A fitted model's guesses.

Q: What does ML-r²SCAN give for Fe83Hf9Co8 glass (remark: a learned potential made the glass; the modulus is about 15% above a fully relaxed glass's)?
A: The Young's modulus is 142 GPa.